Surrogate-model predictions for known or invented materials (not first-principles results):

| Compound | Space group | Method | net magnetization [Bohr magnetons per atom] |
|---|---|---|---|
| BaAl₂ | P6/mmm, no. 191 | ML-r2SCAN | 0.000 |